Properties predicted by machine learning for materials that may not exist (not first-principles results).

We ran ML-r2SCAN+rVV10 on an Ag (100) contact to Sb₂Te₃ monolayer and found that its work of separation without relaxation is 0.85 J/m^2.